Rough figures, taken from calculations and perturbed at random.

For the calcium–calcium complex (Ca_Al–Ca_Al) in w-aluminum nitride, the E_CBM - E(2+/1+) at the approximate hybrid DFT (HSE06) level of theory is 5.5 eV.
The approximate dielectric-dependent hybrid + spin-orbit coupling functional places the valence band offset Ev(first layer) − Ev(second layer) for the junction between strontium hafnate and SrZr0.5Ti0.5O3 (substrate: SrHfO3(001)) at about -0.23 eV.
The predicted valence band offset Ev(film) − Ev(substrate) for the dicalcium germanide (100)/tellurium dioxide (101) interface, using approximate r2SCAN+rVV10 with HSE06 band edges, is about 1.72 eV.
At the approximate HSE06 + spin-orbit coupling level, the electron Schottky barrier shift ΔφBn for the In-doped a-Ti0.50Si0.50/Si contact (sample 3, dopant on Si site 4 in plane 3, with 4 Si neighbors) is about 0.51 eV.
For a system consisting of the silicon–zirconium complex (Si_Al–Zr_Al) in wurtzite aluminum nitride (P63mc, no. 186) (remark: the host may rearrange around Si_Al–Zr_Al(-1); the host may rearrange around Si_Al–Zr_Al(-2)), the approximate DFT (r2SCAN) E(1-/2-) - E_VBM is 4.4 eV.
In approximate hybrid DFT (HSE06), the metastable E_CBM - E(3-/4-) associated with F on O's site next to interstitial H in wurtzite BeO (P63mc) (remark: some electrons of F_O–H_i(-4) may be the host's own; F_O–H_i(-4) may not be converged) is 0.6 eV.
Method: approximate hybrid DFT (HSE06); property: metastable E_CBM - E(4-/5-); structure: the fluorine–vacancy complex (F_O–V_Hf) in hafnium silicate (I41/amd, no. 141) (remark: F_O–v_Hf(-5) has rearranged away from the named sites; the host may rearrange around F_O–v_Hf(-5); F_O–v_Hf(-5) may not be converged); value: 1.59 eV.
With approximate HSE06 + spin-orbit coupling, the conduction band offset Ec(second layer) − Ec(first layer) for the junction between germanium and magnesium sulfide (substrate: MgS(110)) (remark: this method failed a lab check: barrier for electrons) is 0.5 eV.
Note on Hf3Be on a silica substrate (remark: a learned potential made the glass): work per unit area to separate the interface without relaxation with approximate DFT (r2SCAN) is about 3.1 J/m2.
For the metastable E_CBM - E(1-/2-) for the fluorine–silicon complex (F_O–Si_Hf) in hafnium silicate (I41/amd, no. 141), the approximate hybrid DFT (HSE06) value is 0.1 eV.
Entry for a diiron boride (211)/BaB2Se6(001) Schottky contact (remark: this method failed a lab check: a barrier's change between two metals on one substrate): approximate r2SCAN+rVV10 with HSE06 band edges electron barrier height = 0.93 eV.
Our approximate hybrid DFT (HSE06) estimate of the E_bind for Fermi energy at the conduction band edge (energy released on pairing) for the titanium–nitrogen complex (Ti_Si–N_i) in 4H-silicon carbide (P63mc, no. 186) (remark: Ti_Si–N_i can rearrange into a lower defect; N_i can rearrange into a lower defect) is 1.89 eV.
According to approximate DFT (r2SCAN), the partitioning energy (bulk Ge minus bulk Si0.25Ge0.75) for Ge on (001)-oriented Si0.25Ge0.75 with As occupying Ge or Si lattice sites at the interface (1.59×10¹⁴ cm⁻²) (remark: the alloy is an ordered stand-in) equals about 0.05 eV.
With the approximate PBE0 functional, the E_bind for (C_O-C_O)^{2-} formed from C_O^{1-} + C_O^{1-} (energy released on pairing) for C on O's site next to C on O's site in alpha-quartz SiO2 (P3221) (remark: C_O–C_O(-2) has rearranged away from the named sites) works out to 1.95 eV.
